Surrogate-model predictions

Si, cobalt–sodium defect pair (Co_{i}–Na_{i}) | ML-estimated HSE06 hybrid DFT | Eb (positive means attraction) for Co_{i}^0 + Na_{i}^+1 + e⁻ -> (Co_{i}–Na_{i})^0: 0.23 eV
zinc blende ZnS in F-43m, no. 216, niobium–fluorine defect pair (Nb_{Zn}–F_{i}) | ML-HSE06 hybrid DFT | Eb (positive means attraction) for neutral defects: 2.79 eV
zinc blende Si0.5Ge0.5, carbon–lithium defect pair (C_{Si}–Li_{i}), compositionally ordered alloy | ML-predicted HSE06 hybrid DFT | Eb (positive means attraction) for neutral defects: -0.06 eV
monoclinic HfO2, nitrogen–vacancy defect pair (NO–VHf) | ML-HSE06 hybrid DFT | Eb (positive means attraction) for EF = Ev + Eg/2: 0.1 eV
4H-SiC, silver–gallium defect pair (AgSi–GaSi) | ML-HSE06 hybrid DFT | Eb (positive means attraction) for Ag_{Si}^0 + Ga_{Si}^0 -> (Ag_{Si}–Ga_{Si})^0: 0.44 eV
AlN, germanium–selenium defect pair (GeAl–SeN) | ML-HSE06 hybrid DFT | Eb (positive means attraction) for Ge_{Al}^+1 + Se_{N}^+1 -> (Ge_{Al}–Se_{N})^+2: -0.58 eV
C in Fd-3m, no. 227, nitrogen–oxygen defect pair (NC–OC) | ML-HSE06 hybrid DFT | Eb (positive means attraction) for N_{C}^0 + O_{C}^-1 -> (N_{C}–O_{C})^-1: 4.43 eV
InP, magnesium–chromium defect pair (Mg_{In}–Cr_{i}) | estimated HSE06 hybrid DFT | Eb (positive means attraction) for Mg_{In}^-1 + Cr_{i}^+2 -> (Mg_{In}–Cr_{i})^+1: 0.91 eV